At the ML-r²SCAN level, CoNi2Ga2Ge (P212121) shows an ε2 at 633 nm of 19.
According to ML-r²SCAN, RhCu7Al6 (R-3m) has an ε2 at 633 nm of 22.
According to ML-r²SCAN, Mg12ZrSnIr10 (Cmmm) has an ε2 at 633 nm of 18.
According to ML-r²SCAN, CaMn4Sn2 (Cmcm) has an ε2 at 633 nm of 17.
According to ML-r²SCAN, Y2Pt3Mg4Si2 (Cmmm) has an ε2 at 633 nm of 13.
According to ML-r²SCAN, HfZn3Au (I4mm) has an ε2 at 633 nm of 17.
At the ML-r²SCAN level, SrGaLi2 (P63/mmc) shows an ε2 at 633 nm of 8.
According to ML-r²SCAN, Ba2MgCu2 (P4/mbm) has an ε2 at 633 nm of 9.
According to ML-r²SCAN, AuTiGa2 (P4/mmm) has an ε2 at 633 nm of 21.
At the ML-r²SCAN level, Ca3Y2Sc4In3 (P4/mmm) shows an ε2 at 633 nm of 14.
At the ML-r²SCAN level, Ni4Zn5 (C2/m) shows an ε2 at 633 nm of 15.
At the ML-r²SCAN level, MoGa6 (Cmcm) shows an ε2 at 633 nm of 25.
At the ML-r²SCAN level, CuY2AlN (P4/mmm) shows an ε2 at 633 nm of 15.
According to ML-r²SCAN, CaLaO2 (P4/mmm) has an ε2 at 633 nm of 1.
According to ML-r²SCAN, Zr3Sc9In4C8 (P63/mmc) has an ε2 at 633 nm of 16.
At the ML-r²SCAN level, Y3In4Cu3Hg6 (R3m) shows an ε2 at 633 nm of 24.
According to ML-r²SCAN, Ti5MnRu4 (P4/mmm) has an ε2 at 633 nm of 35.
According to ML-r²SCAN, Cs2AlPd (R3) has an ε2 at 633 nm of 7.
According to ML-r²SCAN, Sr3Sc12Ti4N5O15 (C2) has an ε2 at 633 nm of 5.
According to ML-r²SCAN, MnRh5Pt6 (Immm) has an ε2 at 633 nm of 28.
At the ML-r²SCAN level, Sr2TaPt3Ga4 (P-4m2) shows an ε2 at 633 nm of 20.
According to ML-r²SCAN, Zr4AlP (P4/mmm) has an ε2 at 633 nm of 22.
At the ML-r²SCAN level, Ru2IrGa4 (I4/mmm) shows an ε2 at 633 nm of 21.
At the ML-r²SCAN level, NiCu3 (Pm-3m) shows an ε2 at 633 nm of 19.
According to ML-r²SCAN, Ni2Fe3Cl (P63/mmc) has an ε2 at 633 nm of 20.
According to ML-r²SCAN, BaPdSn2Si (I4mm) has an ε2 at 633 nm of 21.
At the ML-r²SCAN level, LaPdGe (P21/c) shows an ε2 at 633 nm of 18.
At the ML-r²SCAN level, Sr5Ag20Se6S4 (R-3m) shows an ε2 at 633 nm of 7.
At the ML-r²SCAN level, LaRhP2 (R-3m) shows an ε2 at 633 nm of 19.
According to ML-r²SCAN, Sc6In5Bi3N (C2) has an ε2 at 633 nm of 21.
At the ML-r²SCAN level, Ca2Ru5InAs2 (P4/mbm) shows an ε2 at 633 nm of 16.
At the ML-r²SCAN level, YMg6Au2 (P4/mmm) shows an ε2 at 633 nm of 19.